Hf<sub>5</sub>Si<sub>3</sub>/Si(111) Schottky contact, with interfacial Be
functional: ML-r2SCAN with HSE06 band edges
remark: this method failed a lab check
electron barrier height: 0.45 eV